Estimated by a model fitted to DFT

At the ML-predicted r2SCAN+rVV10 level, Fm-3m TaN(100) on R3m KBrO3(11-20) (remark: this method failed a lab check: work of separation) shows a work of separation (WoS) of 3.92 J/m2. At the ML-predicted r2SCAN+rVV10 level, cubic CaO (100) on an orthorhombic SrGd<sub>2</sub>O<sub>4</sub> (001) substrate shows a work of separation (WoS) of 1.08 J/m2. According to ML-predicted r2SCAN+rVV10, P63/m Si3N4(11-20) on C2/m As2Te3(201) has a work of separation (WoS) of 0.95 J/m2. According to ML-predicted r2SCAN+rVV10, I4/mmm TiAl3(112) on Pm-3m VRh3(110) has a work of separation (WoS) of 4.4 J/m2.